Surrogate-model predictions

At the ML-predicted r2SCAN+rVV10 level, P63/mmc Nb2AlC(0001) on Immm CsS(011) (remark: this method failed a lab check: work of separation) shows a work of separation of 2.18 J/m².
At the ML-predicted r2SCAN+rVV10 level, CsCl-type TiRe (110)/face-centered cubic Rh (110) shows a work of separation of 5.41 J/m².
At the ML-predicted r2SCAN+rVV10 level, cubic CdS (110)/orthorhombic perovskite BaPbO₃ (001) shows a work of separation of 1.13 J/m².
At the ML-predicted r2SCAN+rVV10 level, TaN (101̄1) [P6̄m2]/orthorhombic Nb₂B₃ (111) shows a work of separation of 3.58 J/m².
According to ML-predicted r2SCAN+rVV10, Cmcm ScGe(111) on Fm-3m Rh(110) has a work of separation of 4.05 J/m².
At the ML-predicted r2SCAN+rVV10 level, tetragonal Zr₉S₂ (001)/matlockite-type BaHCl (001) (remark: this method failed a lab check: work of separation) shows a work of separation of 0.65 J/m².
According to ML-predicted r2SCAN+rVV10, Al (001) bonded to VC (110) (remark: this method has passed no lab check, and failed one on pairs that react) has a work of separation of 3.65 J/m².
According to ML-predicted r2SCAN+rVV10, P-6m2 ZrTe(10-11) on I4/mcm W5Si3(100) has a work of separation of 2.5 J/m².
At the ML-predicted r2SCAN+rVV10 level, Pm-3m ZrRu(100) on I41/amd Zr9S2(001) shows a work of separation of 5.19 J/m².
At the ML-predicted r2SCAN+rVV10 level, β-Ta₂N (101̄0)/monoclinic BiVO₄ (010) (remark: this method failed a lab check: work of separation) shows a work of separation of 2.9 J/m².
At the ML-predicted r2SCAN+rVV10 level, TiAl3-type NbGa₃ (001)/kesterite-type Cu₂ZnGeTe₄ (001) (remark: this method failed a lab check: work of separation) shows a work of separation of 1.73 J/m².
According to ML-predicted r2SCAN+rVV10, CsCl-type ErMg (110)/hexagonal Be (101̄0) has a work of separation of 2.61 J/m².
At the ML-predicted r2SCAN+rVV10 level, rhombohedral Sr₂NI (101̄4)/monoclinic BaBiO₃ (111) shows a work of separation of 1.15 J/m².
According to ML-predicted r2SCAN+rVV10, CuAu-I-type MnPt (110)/D0a Cu₃Al (100) has a work of separation of 3.38 J/m².
According to ML-predicted r2SCAN+rVV10, cubic YP (100)/orthorhombic PtSi (011) has a work of separation of 1.38 J/m².
At the ML-predicted r2SCAN+rVV10 level, I-42d CuGaS2(110) on Fm-3m CdF2(110) shows a work of separation of 1.12 J/m².